Machine-learning estimates, not calculations

formula	case	method	result
rutile SnO2	complex of Sb in place of one Sn atom and Sr on the Sn site	ML-HSE06	binding energy for all-neutral constituents 2.65 eV
4H-SiC	Si on the C site paired with a Ni_i interstitial	ML-HSE06	binding energy of the pair in charge state +2 1.1 eV